Properties predicted by machine learning (not simulated directly).

## GaHf2SbO8 in Immm
ML-r²SCAN results
predicted energy band gap: 2.77 eV

## a-Co51H49 (2.133 g/cm3)
ML-r²SCAN results
remark: a learned potential made the glass
static relative permittivity ε_r: 13.5

## β-Al1.25In0.5Ga0.25O3/β-(AlxGa1−x)2O3 (x = 0.25) interface, pseudomorphic on β-Al0.25Ga1.75O3(010)
an ML model of a dielectric-dependent hybrid + SOC results
remark: this method failed a lab check
VBO (β-Al1.25In0.5Ga0.25O3 relative to β-Al0.5Ga1.5O3): -0.20 eV

## NaSbO3/SrZrO3 interface, pseudomorphic on LaScO3(001)
an ML model of a dielectric-dependent hybrid + SOC results
remark: this method failed a lab check
CBO (SrZrO3 relative to NaSbO3): 3.27 eV

## MgSe1−xTex (x = 0.25)/In0.25Al0.625Ga0.125As0.3125Sb0.6875 interface, pseudomorphic on ZnTe(001)
ML-HSE06 + SOC results
remark: this method failed a lab check
CBO (In0.25Al0.625Ga0.125As0.3125Sb0.6875 relative to MgSe0.75Te0.25): -0.03 eV

## a-C92B8 (3.311 g/cm3)
ML-r2SCAN+rVV10 results
remark: a learned potential made the glass
formation energy: 0.57 eV per atom

## rhombohedral Mg3V2O8 in R-3m, #166, N substituting for O
ML-HSE06 results
remark: further charges may be stable
acceptor level (1−/0) above E_v: 2.55 eV

## BiOI(001)/Cs2Se3(010)
ML-r2SCAN+rVV10 with HSE06 band edges results
VBO (BiOI relative to Cs2Se3): -2.02 eV

## orthorhombic TiAl3 in Pmmn, #59
ML-r²SCAN results
bulk modulus B_0: 114 GPa

## 1L SnSe2 on a Pd(111) electrode
ML-r2SCAN+rVV10 with HSE06 band edges results
remark: this method failed a lab check
n-type SBH: 0.15 eV

## Ge in W at 900 K
ML-r²SCAN results
grain boundary segregation free energy: -1.47 eV

## triclinic C14H15ClN4O in P-1, #2
ML-r2SCAN+rVV10 results
bulk modulus B_0: 13.2 GPa

## LaAsTe(100)/PbBr2(001)
ML-r2SCAN+rVV10 results
remark: this method failed a lab check
work per unit area to separate the interface into two free surfaces: 0.72 J/m2

## monoclinic Ca2Cr3Pb2WO16 in Pm, #6
ML-r²SCAN results
elastic shear modulus: 21.4 GPa

## a-Sn41Te37Ge22
ML-r²SCAN results
remark: a learned potential made the glass
static relative permittivity ε_r: 37.8

## interface between NiAl(110) and CaMoO4(001)
ML-r2SCAN+rVV10 results
remark: this method failed a lab check
reversible work per unit area to separate the interface into two free surfaces: 0.63 J/m2